Estimated by a model fitted to DFT

## Re(0001)/Al-terminated AlB2(0001)
surrogate r²SCAN+rVV10 results
remark: this method has passed no lab check, and failed one on pairs that react
work of separation: 4.14 J/m²

## tetragonal Mo3B2(110)/MoSi2-type TaNi2(112) stack
surrogate r²SCAN+rVV10 results
work of separation: 5.63 J/m²

## hexagonal Pd2Ge(10-10)/orthorhombic Ag2GeO3(001) stack
surrogate r²SCAN+rVV10 results
remark: this method failed a lab check: work of separation
work of separation: 2.11 J/m²

## cubic Ca3SnO(110)/trigonal SiO2(10-11) stack
surrogate r²SCAN+rVV10 results
work of separation: 2.78 J/m²

## γ′-Cu3Al(001)/cubic Ar(111) stack
surrogate r²SCAN+rVV10 results
remark: this method failed a lab check: work of separation
work of separation: 0.19 J/m²

## TiN(001)/La2O3(0001)
surrogate r²SCAN+rVV10 results
remark: this method failed a lab check: a work of adhesion's change between two substrates
work of separation: 1.02 J/m²

## cubic BaNbO3(100)/CrB-type NiB(010) stack
surrogate r²SCAN+rVV10 results
work of separation: 2.56 J/m²

## Fd-3m LiZn(110) on Pnma GdAlO3(100)
surrogate r²SCAN+rVV10 results
remark: this method failed a lab check: work of separation
work of separation: 1.01 J/m²